Estimates, from a fitted model

# ML-estimated thermal conductivity [W/(m K)]; ML-estimated atomic volume Ω [Å³ per atom]; ML-estimated temperature of fusion [K]
Ba1 Ge2 Sb2 (P4_2mc) 1.9, 30.1, 1113
Bi2 Cl3 I6 Rb3 0.24, 40.8, 796
K4 La2 Mo4 O19 Sn2 1.7, 15.70, 1431
KTiCl5 0.9, 27.6, 544
Zn0.63Fe0.37S 3.7, 19.21, 1519
Cl3 K1 Zn1 0.9, 26.3, 582
InSiS3 1.6, 22.2, 1085
Sb3 Te4 (C2/m) 2.7, 32.1, 827
O21 Si6 Sm2 Y2 Yb2 3.7, 12.88, 2152
GdKO8S2 2.6, 13.14, 1116
Au0.9Fe0.1BiSCl2 0.58, 24.5, 765
Hf4.88Nb0.12Si3 16, 18.22, 2725
Gd2.88Pb0.12Fe5O12 4.0, 12.12, 1841
SbTe3Tl3 0.34, 33.4, 626
Ca1 H2 S2 7.1, 18.38, 847
In1 Sn1 Te3 0.56, 32.9, 834
Ce3 Li4 Si4 2.6, 20.3, 1426
As4 Cd4 Si1 1.4, 24.1, 1079
K3 O4 Sb1 2.3, 18.04, 1358
P3 Sr2 Zn2 2.6, 22.2, 1603
Ca0.9Sr0.1F2 5.2, 13.76, 1543
EuGa1.8Cr0.2GeSe6 0.8, 25.9, 1156
AgCl0.98Br0.02 0.78, 21.6, 709
Sb1 Sn1 Ti2 11, 20.3, 1588